Learned estimates of DFT results.

Compound, Space group, Theory, Predicted least direct gap with spin-orbit coupling [eV]
rhombohedral SrCaAsI, No. 160, ML-HSE06 hybrid DFT, 2.38
KPuSe2F, P21/m, ML-HSE06 hybrid DFT, 1.14